# Values estimated by a neural network for known or invented materials (not simulated directly)

Within ML-r²SCAN+rVV10, N₁₅H₁₂Ce₂O₃ in P1̄ is found to have an estimated smallest direct gap of 1.2 eV.

Within ML-r2SCAN, Cr₂RuCoPt₄ in P4/mmm is found to have an unsigned degree of spin polarisation at E_F of 16 %.

Within ML-r2SCAN, NbV4Mo3 in Pmmm is found to have a K of 212 GPa.

Within ML-r²SCAN+rVV10, Bi₂Lu₄O₉ in Pbam is found to have a ρ of 9 g cm⁻³.

FePd₄Ir₃ in Pmmn was studied in ML-r2SCAN, where its DOS at E_F equals 1.0 per eV per atom.

Ni₃O₂F₂ in P2₁/c (evaluated at temperature T = 300 K) was studied in ML-r2SCAN, where its heat capacity at constant volume (C_v) equals 3.3 MJ/(m³ K).

Within ML-HSE06, ordered Cs₀.₅Na₀.₅Li₂Sb in Pmm2 is found to have an estimated smallest same-k valence-to-conduction gap with SOC of 1.1 eV.

Within ML-r2SCAN, Sr₃GaN₃ in Pnma is found to have a universal elastic anisotropy index of 0.28.